Crystal  Symmetry  Method  Spin-splitting coefficient α for conduction electrons [eV Å]
gallium orthophosphate  #109  ML-r2SCAN + spin-orbit coupling  0.047